| Formula | Symmetry | System | Theory | Remark | Result |
|---|---|---|---|---|---|
| AlN (0001)–Ca₂In interface | - | - | ML-r2SCAN | - | specific interface energy γi 1.35 J m⁻² |
| orthorhombic BiCuTe₂ | Pnma, no. 62 | Cr_Cu | ML-r²SCAN+rVV10 with HSE06 band edges | further charges may be stable | (1+/0) level relative to the valence band maximum 0.44 eV |
| Sb (0001)/MoC (101̄0) (tungsten carbide structure) | - | - | ML-r²SCAN+rVV10 | this method failed a lab check | work of separation 1.12 J m⁻² |
| K3MoN3 | Cmcm | - | ML-HSE06 | - | predicted Eg 2.17 eV |
| Ag2GeS3 | Cmc21 | interstitial H, in the growth that favours it most | ML-r²SCAN with HSE06 band edges | further charges may be stable | formation energy ΔEf with the Fermi level at the center of the bandgap 1.03 eV |
| trigonal Zn₃Ga₃Co₆Ir | P3₁21, no. 152 | - | ML-r2SCAN | - | formation enthalpy -0.10 eV per atom |
| orthorhombic LaIn₃O₆ | Pmc2₁, no. 26 | calculated at 300 K | ML-r2SCAN | - | monoisotopic lattice thermal conductivity 3.03 W m-1 K-1 |
| PdZn3 | Pm-3m | - | ML-r2SCAN | - | mean linear CTE at 300 K 18.6 ppm/K |
| trigonal CaNpF₆ | P31m, no. 157 | - | ML-r²SCAN+U | - | shear elastic modulus 28.9 GPa |
| Ba3Sb2P4 | P-1 | - | ML-r²SCANh | without LO-TO splitting | highest optical phonon frequency at Γ 367 cm^-1 |
| LiI (110) [Fm3̄m]/Bi₄O₇ (010) [P1̄] interface | - | - | ML-r²SCAN+rVV10 with HSE06 band edges | - | hole barrier from the film into the substrate 0.49 eV |
| trigonal Hf₂Al₂Si | P3̄m1, no. 164 | - | ML-r2SCAN | - | predicted Eg 0.00 eV |
| ZnO (0001̄)–α-FeSi₂ interface | - | - | ML-r²SCAN with HSE06 band edges | this method failed a lab check | n-type barrier height -0.04 eV |
| V₃Ge (111) [Pm3̄n] deposited on BeF₂ (101̄0) [P3₁21] | - | - | ML-r²SCAN+rVV10 with HSE06 band edges | this method failed a lab check | n-type barrier height 3.33 eV |
| trigonal Cd₂Fe₂S₅ | P3̄m1, no. 164 | - | ML-r2SCAN | - | shear elastic modulus 14.9 GPa |
| cubic cobalt metal | Fm3̄m, no. 225 | dilute solid solution of arsenic | ML-r2SCAN | - | heat of solution with respect to the pure elemental solute 0.03 eV |
| Tc2TaSe6 | C2/m | - | ML-r²SCAN+rVV10 | without LO-TO splitting | highest optical phonon frequency at Γ 303 cm^-1 |
| interface of InAsP (P content 75%) with In₀.₅Al₀.₁₂₅Ga₀.₃₇₅As on InP(001) | - | - | ML-HSE06 + SOC | this method failed a lab check | hole barrier from the first layer into the second layer -0.22 eV |
| LaRu₂ (100) [Fd3̄m] deposited on ScAlN₂ (100) [Pmc2₁] [wurtzite (11-20)] | - | - | ML-r²SCAN+rVV10 with HSE06 band edges | this method failed a lab check | n-type barrier height 1.99 eV |
| tetragonal Ag₂₂BeBr₂₄ | P4̄2m, no. 111 | - | ML-r2SCAN | - | bulk modulus B0 26.2 GPa |
| La | P63/mmc | dilute Bi solute | ML-r2SCAN | - | heat of solution with respect to the pure elemental solute -2.14 eV |
| amorphous C-H (32 at.% H, balance C, mass density 2.273 g cm⁻³) | - | - | ML-r²SCAN+rVV10 | a learned potential made the glass | E-modulus 281 GPa |
| Fm-3m LiI(110) on Pmn21 Ag3PS4(100) | - | - | ML-r²SCAN+rVV10 | this method failed a lab check | work of separation 0.41 J m⁻² |
| orthorhombic TeIn | Fdd2, no. 43 | single In ↔ Te site swap, charge: 0 | ML-r2SCAN | - | ΔE for site exchange of a nearby atom pair 2.33 eV |